Estimates for ideal, clean interfaces

Q: What does estimated r2SCAN+rVV10 give for CsICl$_2$(11$\bar{2}$0) covered by RbHoO$_2$(0001)?
A: The ideal work of separation (W$_{sep}$) is 0.33 J/m2.

Q: What does estimated r2SCAN+rVV10 give for Au(111) covered by CoSi(110)?
A: The ideal work of separation (W$_{sep}$) is 2.45 J/m2.

Task: estimate the estimated r2SCAN+rVV10 result for AgBr(100) covered by ScS(100) (remark: this method failed a lab check: work of separation).
Answer: ideal work of separation (W$_{sep}$) 1.04 J/m2

Q: What does estimated r2SCAN+rVV10 give for Si$_3$Ge(112) [diamond structure (110)] covered by K(110) (remark: this method failed a lab check: work of separation)?
A: The ideal work of separation (W$_{sep}$) is 1.16 J/m2.

Q: What does estimated r2SCAN+rVV10 give for I4/mcm TlInSe2(211) on Fm-3m NiO(100)?
A: The ideal work of separation (W$_{sep}$) is 0.75 J/m2.

Q: What does estimated r2SCAN+rVV10 give for InP(111)B covered by Fe(110) (remark: this method failed a lab check: work of separation)?
A: The ideal work of separation (W$_{sep}$) is 2.85 J/m2.

Q: What does estimated r2SCAN+rVV10 give for TcP$_3$(100) covered by Nb$_4$O$_5$(101) (remark: this method failed a lab check: work of separation)?
A: The ideal work of separation (W$_{sep}$) is 1.65 J/m2.

Task: estimate the estimated r2SCAN+rVV10 result for MoP(10$\bar{1}$0) covered by Ti$_3$AlN(110).
Answer: ideal work of separation (W$_{sep}$) 4.14 J/m2

Task: estimate the estimated r2SCAN+rVV10 result for La$_2$O$_2$Te(103) covered by InTe(110) (remark: this method failed a lab check: work of separation).
Answer: ideal work of separation (W$_{sep}$) 0.59 J/m2

Q: What does estimated r2SCAN+rVV10 give for the V(110)–TaB(101) interface (remark: this method has passed no lab check, and failed one on pairs that react)?
A: The separation work is 4.74 J/m2.

Q: What does estimated r2SCAN+rVV10 give for FeSi(110) covered by BaBiO$_3$(111)?
A: The ideal work of separation (W$_{sep}$) is 2.74 J/m2.

Q: What does estimated r2SCAN+rVV10 give for rhombohedral MoS$_2$(0001) covered by TmAu(111) (remark: this method failed a lab check: work of separation)?
A: The ideal work of separation (W$_{sep}$) is 1.52 J/m2.

Q: What does estimated r2SCAN+rVV10 give for Fm-3m SrCl2(110) on Fm-3m SrO(100)?
A: The ideal work of separation (W$_{sep}$) is 0.58 J/m2.

Task: estimate the estimated r2SCAN+rVV10 result for P63/mmc NiAs(10-10) on R3m KBrO3(11-20) (remark: this method failed a lab check: work of separation).
Answer: ideal work of separation (W$_{sep}$) 0.6 J/m2

Task: estimate the estimated r2SCAN+rVV10 result for Cd(0001) covered by PtIn$_2$(111).
Answer: ideal work of separation (W$_{sep}$) 1.2 J/m2

Task: estimate the estimated r2SCAN+rVV10 result for Im-3m Nb(111) on P63/mmc Sm(0001).
Answer: ideal work of separation (W$_{sep}$) 2.98 J/m2

Q: What does estimated r2SCAN+rVV10 give for BaMg$_2$Bi$_2$(0001) covered by Ti$_2$O(10$\bar{1}$0) (remark: this method failed a lab check: work of separation)?
A: The ideal work of separation (W$_{sep}$) is 2.18 J/m2.

Q: What does estimated r2SCAN+rVV10 give for Sr$_2$B$_2$O$_5$(001) covered by LuRh$_2$(110) (remark: this method failed a lab check: work of separation)?
A: The ideal work of separation (W$_{sep}$) is 1.4 J/m2.

Q: What does estimated r2SCAN+rVV10 give for the Pt$_3$Sn(111)–HfSi$_2$(111) interface (remark: this method has passed no lab check, and failed one on pairs that react)?
A: The separation work is 3.23 J/m2.

Task: estimate the estimated r2SCAN+rVV10 result for the Rh(111)–Ti$_2$N(111) interface (remark: this method has passed no lab check, and failed one on pairs that react).
Answer: separation work 4.47 J/m2

Q: What does estimated r2SCAN+rVV10 give for HfRu(110) covered by Hf$_3$Ge$_2$(100)?
A: The ideal work of separation (W$_{sep}$) is 3.44 J/m2.

Q: What does estimated r2SCAN+rVV10 give for FeRh(110) covered by Ni$_3$Sn$_4$(001)?
A: The ideal work of separation (W$_{sep}$) is 3.02 J/m2.

Q: What does estimated r2SCAN+rVV10 give for Pm-3m VRh3(111) on Fm-3m Mg2Ge(111) (remark: this method failed a lab check: work of separation)?
A: The ideal work of separation (W$_{sep}$) is 2.24 J/m2.

Task: estimate the estimated r2SCAN+rVV10 result for Fm-3m LaMg3(110) on Fm-3m Th(100).
Answer: ideal work of separation (W$_{sep}$) 1.78 J/m2

Q: What does estimated r2SCAN+rVV10 give for Lu$_2$Ti$_2$O$_7$(110) covered by Ti$_9$Se$_2$(010) (remark: this method failed a lab check: work of separation)?
A: The ideal work of separation (W$_{sep}$) is 1.71 J/m2.

Task: estimate the estimated r2SCAN+rVV10 result for TiIr$_3$(111) covered by YMg(110).
Answer: ideal work of separation (W$_{sep}$) 3.73 J/m2

Q: What does estimated r2SCAN+rVV10 give for Pbam Y4C5(100) on Fm-3m HfO2(111) (remark: this method failed a lab check: work of separation)?
A: The ideal work of separation (W$_{sep}$) is 1.54 J/m2.

Task: estimate the estimated r2SCAN+rVV10 result for P21/c ZnAs2(100) on P-43m Cu3TaS4(100).
Answer: ideal work of separation (W$_{sep}$) 0.63 J/m2

Q: What does estimated r2SCAN+rVV10 give for the Ta(110)–AlN(10$\bar{1}$0) interface (remark: this method failed its lab check)?
A: The separation work is 3.19 J/m2.

Q: What does estimated r2SCAN+rVV10 give for Fddd TiSi2(001) on Pnma YCuS2(100) (remark: this method failed a lab check: work of separation)?
A: The ideal work of separation (W$_{sep}$) is 1.01 J/m2.

Q: What does estimated r2SCAN+rVV10 give for YInO$_3$(10$\bar{1}$0) covered by TiN(100) (remark: this method failed a lab check: work of separation)?
A: The ideal work of separation (W$_{sep}$) is 1.32 J/m2.

Q: What does estimated r2SCAN+rVV10 give for Cs2PtCl6(111) grown on RbErS2(0001)?
A: The ideal work of separation (W$_{sep}$) is 0.33 J/m2.